Estimates for ideal, clean interfaces

According to ML-r2SCAN+rVV10, Cmcm Hf3AlN(001) on Fm-3m ZrN(100) has a separation work of 2.49 J/m^2.